Machine-learning estimates, not calculations

Task: estimate the surrogate r2SCAN result for Ta_int carrying total charge +3 in α-Al2O3.
Answer: migration barrier 3.46 eV

Task: estimate the surrogate HSE06 result for the O monovacancy next to La substituting for Hf in hafnon, HfSiO4 (remark: shallow levels aren't counted).
Answer: location of ε(+2/+1) above the valence band edge 0 eV